Learned estimates of DFT results for possibly hypothetical materials.

Calculations on Pd4Ga3Al (space group R3, #146) with ML-r2SCAN yield an ω_p of 4.67 eV. Calculations on La3Ru2Au (space group P4/mmm, #123) with ML-r2SCAN yield an ω_p of 3.62 eV. With ML-r2SCAN, we obtain for Y6Cu5Au (space group Cmmm, #65) an ω_p of 4.46 eV. Calculations on Y4VCdTe5Se (space group P2/m) with ML-r2SCAN+rVV10 yield an ω_p of 1.88 eV.